Surrogate-model predictions

{"compound": "cubic K2Se (111) grown on rhombohedral CaCN2 (01-12)", "method": "ML-predicted r2SCAN+rVV10", "ideal work of separation (W_sep) [J m⁻²]": 0.27}
{"compound": "tetragonal CoGa3 (111) grown on cubic Au (111)", "method": "ML-predicted r2SCAN+rVV10", "ideal work of separation (W_sep) [J m⁻²]": 2.29}